Machine-learning estimates, not calculations

## Cr (110)/anti-rutile-type Ti2N (101) interface
ML-estimated r2SCAN+rVV10 results
remark: this method has passed no lab check, and failed one on pairs that react
work of separation: 3.13 J/m²

## BeO2H2 (101)/Te4O9 (0001)
ML-estimated r2SCAN+rVV10 results
work of separation: 0.43 J/m²

## MnPt (101)/Pt (111)
ML-estimated r2SCAN+rVV10 results
work of separation: 4.37 J/m²

## Cu2O (110)/TmNiSb (100)
ML-estimated r2SCAN+rVV10 results
work of separation: 2.42 J/m²

## ZrTe3 (001)/GaAs (100)
ML-estimated r2SCAN+rVV10 results
remark: this method failed a lab check: work of separation
work of separation: 0.47 J/m²

## Bi4Se3 (0001)/Li2O (111)
ML-estimated r2SCAN+rVV10 results
remark: this method failed a lab check: work of separation
work of separation: 0.27 J/m²

## P63/m Nb3S4(10-10) on Pm-3n Mo3Ge(100)
ML-estimated r2SCAN+rVV10 results
work of separation: 2.47 J/m²

## Co2AlSi2 (11-20)/perovskite CaSnO3 (001)
ML-estimated r2SCAN+rVV10 results
remark: this method failed a lab check: work of separation
work of separation: 1.87 J/m²